Learned estimates of DFT results for materials that may not exist (not simulated directly).

ML-r2SCAN+rVV10 with HSE06 band edges gives Hf2Ge(112)/La2O2S(0001) (remark: this method failed a lab check) a Schottky barrier Φ_n of 0.7 eV.